Estimated by a model fitted to DFT

{"formula": "monoclinic HfO2", "case": "interstitial C next to the Ca-on-Hf substitution", "xc": "surrogate HSE06", "binding energy (positive if they attract) (Ca_Hf(-2) + C_i(+4) → Ca_Hf–C_i(+2)) [eV]": 2.74}